| Formula | Symmetry | Case | Functional | Result |
|---|---|---|---|---|
| hexagonal Mo3ScLiO8 | P63mc | absolute temperature 300 K | ML-r²SCAN+U | isotopically pure κph 14.8 W m⁻¹ K⁻¹ |
| TlYHgTe3 | Cmcm | temperature: 300 | ML-r²SCAN+rVV10 | mean κ_lat at 300 K with no phonon–isotope scattering (r2SCAN phonon BTE) 0.47 W m⁻¹ K⁻¹ |
| Rb2AgSbS4 | P-31m | at 300 K | ML-r²SCAN+rVV10 | isotopically pure κph 0.65 W m⁻¹ K⁻¹ |
| Be2Al4Si2As7N | I-4 | at 300 K | ML-r²SCAN+rVV10 | isotopically pure κph 44 W m⁻¹ K⁻¹ |
| orthorhombic MgSrK2H6 | Cmcm | temperature: 300 | ML-r²SCAN | mean κ_lat at 300 K with no phonon–isotope scattering (r2SCAN phonon BTE) 3.5 W m⁻¹ K⁻¹ |
| trigonal Sr2CaAs2 | P-3m1 | absolute temperature 300 K | ML-r²SCAN+rVV10 | isotopically pure κph 1.46 W m⁻¹ K⁻¹ |
| tetragonal CdBeSi2P4 | I-42m | absolute temperature 300 K | ML-r²SCAN+rVV10 | isotopically pure κph 26.7 W m⁻¹ K⁻¹ |
| cubic Al3K4Ge3O12Br | P-43n | absolute temperature 300 K | ML-r²SCAN | isotopically pure κph 1.95 W m⁻¹ K⁻¹ |